Estimates for ideal, clean interfaces

Calculations on rhombohedral Tl2O(0001) covered by orthorhombic AlGaN2(010) [wurtzite (10-10)] with ML-predicted r2SCAN+rVV10 yield a work of separation of 0.68 J/m².
Calculations on pyrite-type PdSb2(111) covered by hcp Lu(0001) with ML-predicted r2SCAN+rVV10 yield a work of separation of 3.44 J/m².
Calculations on hexagonal Be(0001) covered by cubic NiMnSb(100) with ML-predicted r2SCAN+rVV10 yield a work of separation of 3.03 J/m².
Calculations on Pm-3m YbHg(110) on C2/m Ga4GeO8(20-1) with ML-predicted r2SCAN+rVV10 (remark: this method failed a lab check: work of separation) yield a work of separation of 1.44 J/m².
Calculations on bcc Na(110) covered by hexagonal PdTe(0001) with ML-predicted r2SCAN+rVV10 yield a work of separation of 1.27 J/m².
Calculations on orthorhombic RuB2(110) covered by rhombohedral Bi(01-12) with ML-predicted r2SCAN+rVV10 yield a work of separation of 1.69 J/m².
Calculations on cubic BaF2(110) covered by cubic CoSi2(110) with ML-predicted r2SCAN+rVV10 (remark: this method failed a lab check: work of separation) yield a work of separation of 0.52 J/m².
Calculations on tetragonal AgLaOS(102) covered by cubic YSb(100) with ML-predicted r2SCAN+rVV10 (remark: this method failed a lab check: work of separation) yield a work of separation of 0.83 J/m².
Calculations on orthorhombic FeAl6(001) covered by orthorhombic NiSi(001) with ML-predicted r2SCAN+rVV10 yield a work of separation of 3.19 J/m².
Calculations on trigonal BeF2(10-11) covered by cubic AuZn(100) with ML-predicted r2SCAN+rVV10 (remark: this method failed a lab check: work of separation) yield a work of separation of 0.6 J/m².
With ML-predicted r2SCAN+rVV10, we obtain for pyrite-type PdSb2(111) covered by hexagonal Ti2GaC(0001) a work of separation of 3.45 J/m².
With ML-predicted r2SCAN+rVV10, we obtain for cubic SrTl(111) covered by TaN(10-10) [P-62m] a work of separation of 2.8 J/m².
Calculations on hexagonal GaN(0001)B covered by fluorite-type NiSi2(111) with ML-predicted r2SCAN+rVV10 (remark: this method failed a lab check: work of separation) yield a work of separation of 2.76 J/m².
With ML-predicted r2SCAN+rVV10, we obtain for hexagonal SrIn2P2(0001) covered by orthorhombic Ag2BaSnS4(010) a work of separation of 1.19 J/m².
With ML-predicted r2SCAN+rVV10, we obtain for orthorhombic SrHfO3(010) covered by L21 Co2MnSn(100) (remark: this method failed a lab check: work of separation) a work of separation of 2.39 J/m².
With ML-predicted r2SCAN+rVV10, we obtain for TiN(001) on VC(110) (rock salt structure) (remark: this method has passed no lab check, and failed one on pairs that react) a work of separation of 2.68 J/m².